Estimates for ideal, clean interfaces

ML-predicted r2SCAN+rVV10 predicts that orthorhombic CaAg(111)/cubic VN(100) has an interface separation energy of 1.4 J/m^2.
ML-predicted r2SCAN+rVV10 predicts that delafossite PtCoO2(0001)/hexagonal CuS(0001) has an interface separation energy of 3.39 J/m^2.
ML-predicted r2SCAN+rVV10 gives anti-ThCr2Si2-type Gd2BiO2(001)/perovskite CaSnO3(010) (remark: this method failed a lab check: work of separation) an interface separation energy of 3.31 J/m^2.
ML-predicted r2SCAN+rVV10 gives antiperovskite Ti3AlN(111)/hexagonal Mg(0001) an interface separation energy of 2.14 J/m^2.
ML-predicted r2SCAN+rVV10 predicts that cubic SrHg(111)/cubic Ba2MgWO6(111) (remark: this method failed a lab check: work of separation) has an interface separation energy of 1.8 J/m^2.
ML-predicted r2SCAN+rVV10 gives an Ag(111)/B-terminated ScB2(0001) stack (remark: this method has passed no lab check, and failed one on pairs that react) a work of interfacial separation per unit area of 2.86 J/m^2.
ML-predicted r2SCAN+rVV10 gives hexagonal Hf(0001)/trigonal MgAl2C2(0001) (remark: this method failed a lab check: work of separation) an interface separation energy of 2.34 J/m^2.
ML-predicted r2SCAN+rVV10 gives C2/c Nb2O5(001) on P63/mmc MnTe(10-12) an interface separation energy of 0.62 J/m^2.
ML-predicted r2SCAN+rVV10 gives rhombohedral NaHF2(01-12)/tetragonal Rb2HgO2(001) an interface separation energy of 0.19 J/m^2.
ML-predicted r2SCAN+rVV10 gives a Cu(111)/B-terminated W2B(001) stack (remark: this method has passed no lab check, and failed one on pairs that react) a work of interfacial separation per unit area of 3.47 J/m^2.
ML-predicted r2SCAN+rVV10 gives a Pt(111)/ZrN(110) stack (remark: this method has passed no lab check, and failed one on pairs that react) a work of interfacial separation per unit area of 3.96 J/m^2.
ML-predicted r2SCAN+rVV10 gives orthorhombic Cu2GeTe3(101)/tetragonal MoO2(100) an interface separation energy of 0.63 J/m^2.
ML-predicted r2SCAN+rVV10 predicts that orthorhombic RuGa2(010)/monoclinic Zn2V2O7(110) has an interface separation energy of 1.04 J/m^2.
ML-predicted r2SCAN+rVV10 gives Pm-3m Sc3InN(110) on Pm-3m CoGa(110) an interface separation energy of 2.3 J/m^2.
ML-predicted r2SCAN+rVV10 predicts that hexagonal LaGa2(0001)/anti-ThCr2Si2-type Gd2BiO2(001) has an interface separation energy of 2.46 J/m^2.
ML-predicted r2SCAN+rVV10 predicts that P-3m1 Ag2BaS2(0001) on Fd-3m Si(110) has an interface separation energy of 1.16 J/m^2.
ML-predicted r2SCAN+rVV10 gives monoclinic Ni3Sn4(100)/cubic PrB6(111) an interface separation energy of 2.13 J/m^2.
ML-predicted r2SCAN+rVV10 gives hexagonal Tc(10-10)/orthorhombic VB(001) an interface separation energy of 5.75 J/m^2.
ML-predicted r2SCAN+rVV10 predicts that cubic YH2(111)/trigonal Ni2In3(0001) has an interface separation energy of 1.54 J/m^2.
ML-predicted r2SCAN+rVV10 gives trigonal Ge2Sb2Te5(0001)/orthorhombic GeS(100) an interface separation energy of 0.32 J/m^2.
ML-predicted r2SCAN+rVV10 predicts that hexagonal Be(0001)/rhombohedral MgCN2(11-20) (remark: this method failed a lab check: work of separation) has an interface separation energy of 0.61 J/m^2.
ML-predicted r2SCAN+rVV10 gives Fm-3m Pt(110) on Fm-3m Rh(100) an interface separation energy of 4.74 J/m^2.
ML-predicted r2SCAN+rVV10 predicts that cubic MgAu(110)/orthorhombic PtO2(110) (remark: this method failed a lab check: work of separation) has an interface separation energy of 3.2 J/m^2.
ML-predicted r2SCAN+rVV10 gives I41md NbP(001) on F-43m GaSb(110) (remark: this method failed a lab check: work of separation) an interface separation energy of 2.5 J/m^2.
ML-predicted r2SCAN+rVV10 predicts that cubic LaPt2(111)/cubic ZnSe(110) (remark: this method failed a lab check: work of separation) has an interface separation energy of 1.5 J/m^2.
ML-predicted r2SCAN+rVV10 gives fcc Pt(111)/cubic TiCoSb(110) (remark: this method failed a lab check: work of separation) an interface separation energy of 3.88 J/m^2.
ML-predicted r2SCAN+rVV10 predicts that orthorhombic MoP2(010)/hexagonal MoTe2(0001) (remark: this method failed a lab check: work of separation) has an interface separation energy of 0.39 J/m^2.
ML-predicted r2SCAN+rVV10 predicts that rhombohedral NiCl2(0001)/fluorite CaF2(111) has an interface separation energy of 0.23 J/m^2.
ML-predicted r2SCAN+rVV10 predicts that R-3m MoB2(10-11) on P63/mmc Ti3Al(10-10) has an interface separation energy of 5.48 J/m^2.
ML-predicted r2SCAN+rVV10 gives orthorhombic BaTiO3(010)/orthorhombic CaZrO3(100) an interface separation energy of 2.73 J/m^2.
ML-predicted r2SCAN+rVV10 gives P21/m HfTe3(001) on C2/m Nb2Se(001) an interface separation energy of 0.73 J/m^2.
ML-predicted r2SCAN+rVV10 predicts that CsCl-type NdCd(110)/rhombohedral Y6WO12(01-12) (remark: this method failed a lab check: work of separation) has an interface separation energy of 1.81 J/m^2.